Neural-network predictions for known or invented materials (not first-principles results).

With ML-DFT (r2SCAN), we obtain for Ge0.49Te0.32S0.19 glass (remark: a learned potential made the glass) a DC dielectric constant of 27.

With ML-r2SCAN+rVV10 with HSE06 band edges, we obtain for cubic CuI(110) grown on tetragonal InGaSb2(112) [zincblende (110)] a ΔE_v (film relative to the substrate) of -0.8 eV.

Calculations on a neutral Np vacancy in NaNpSe2 (space group R-3m) (Np-rich) with ML-r2SCAN+rVV10 yield a formation enthalpy of 3.6 eV.

Calculations on Si0.48Fe0.4Hf0.12 glass with ML-DFT (r2SCAN) (remark: a learned potential made the glass) yield a mass density ρ_m of 7.3 g cm⁻³.